{"formula": "triclinic C12H13F3N2O5", "sg": "P1, No. 1", "xc": "ML-r2SCAN+rVV10", "hole mass [m_e]": 13}
{"formula": "tetragonal LaSbCu2Te2S2", "sg": "P4mm, No. 99", "xc": "ML-DFT (r2SCAN)", "hole mass [m_e]": 0.5}
{"formula": "hexagonal NbNa3AsPO9", "sg": "P6_3/m, No. 176", "xc": "ML-DFT (r2SCAN)", "hole mass [m_e]": 10}
{"formula": "monoclinic Ca2Sr3BaSe6", "sg": "C2/m, No. 12", "xc": "ML-r2SCAN+rVV10", "hole mass [m_e]": 0.8}